# Approximate values from a learned model for possibly hypothetical materials (not first-principles results)

With ML-HSE06, we obtain for TaErSe4 (I-4m2) (remark: 4f levels left out) a predicted band gap of 0.11 eV.

Calculations on CdRb2SeSO6 (R-3m) with ML-HSE06 yield a predicted band gap of 5.17 eV.

With ML-HSE06, we obtain for Ru8Cu3Co3Gd2O24 (P4/nmm) a predicted band gap of 0.06 eV.

Calculations on C24H30Ho2S18P6 (P-1) with ML-HSE06 (remark: 4f levels left out) yield a predicted band gap of 3.45 eV.

With ML-HSE06, we obtain for In(SeH)Se (Cc) a predicted band gap of 2.13 eV.

With ML-HSE06, we obtain for ScZnAgS3 (C2/m) a predicted band gap of 1.86 eV.

With ML-HSE06, we obtain for CuBe2CrO4 (P-3m1) a predicted band gap of 3.72 eV.

Calculations on Tc2AgI8 (C2/m) with ML-HSE06 yield a predicted band gap of 0.20 eV.

With ML-HSE06, we obtain for Co2Na7O6 (Cc) a predicted band gap of 2.78 eV.

Calculations on Hg4In2MnTe6Se2 (I-4m2) with ML-HSE06 yield a predicted band gap of 0.78 eV.

With ML-HSE06, we obtain for In6Si10Te3Se17 (C2) a predicted band gap of 1.43 eV.

Calculations on SbHf6N7 (P31c) with ML-HSE06 yield a predicted band gap of 0.00 eV.

Calculations on Na2KCl3 (C2/m) with ML-HSE06 yield a predicted band gap of 6.53 eV.

Calculations on KHg(CN)2Cl·H2O (Pnma) with ML-HSE06 yield a predicted band gap of 4.41 eV.

Calculations on CaBaCs2P2Se8 (Cm) with ML-DD-r2SCANH with spin-orbit coupling yield a predicted band gap of 2.91 eV.

With ML-HSE06, we obtain for Al2CsSi2F15 (C2) a predicted band gap of 9.76 eV.

With ML-HSE06, we obtain for Sn2CaP2 (R-3m) a predicted band gap of 0.10 eV.

With ML-DD-r2SCANH with spin-orbit coupling, we obtain for Cs3CdNO3I4 (Pnma) a predicted band gap of 5.97 eV.

Calculations on Ba3MgPdO6 (R-3c) with ML-HSE06 yield a predicted band gap of 3.83 eV.

Calculations on Sn2Ga3InCa2N8 (P-1) with ML-DD-r2SCANH with spin-orbit coupling yield a predicted band gap of 2.47 eV.

With ML-HSE06, we obtain for Ga4Rb4Ge19 (P-43n) a predicted band gap of 0.94 eV.

With ML-HSE06, we obtain for AcMoN3 (P-1) a predicted band gap of 2.36 eV.

With ML-HSE06, we obtain for ThH16C21O14 (P-62c) a predicted band gap of 4.03 eV.

With ML-HSEsol, we obtain for Al8Ga7Ag16HoSe32 (I-4) (remark: 4f levels left out) a predicted band gap of 1.92 eV.

With ML-DD-r2SCANH with spin-orbit coupling, we obtain for Al24In7ScP32 (P-43m) a predicted band gap of 2.60 eV.

Calculations on TbBS3 (Pna21) with ML-HSE06 (remark: 4f levels left out) yield a predicted band gap of 3.40 eV.

Calculations on Rh2Mg2CaSi2 (R-3m) with ML-HSE06 yield a predicted band gap of 0.00 eV.

With ML-HSE06, we obtain for CoAl5B6O18 (P-1) a predicted band gap of 4.24 eV.

With ML-HSE06 with spin-orbit coupling, we obtain for CuSb2V2O10H2 (P1) a predicted band gap of 3.13 eV.

Calculations on CH4MgN3 (Pnma) with ML-HSE06 yield a predicted band gap of 5.08 eV.

With ML-HSE06, we obtain for SnZr2S6 (Ima2) a predicted band gap of 1.84 eV.

Calculations on Mg6P2NBr3 (C2/m) with ML-HSE06 yield a predicted band gap of 2.78 eV.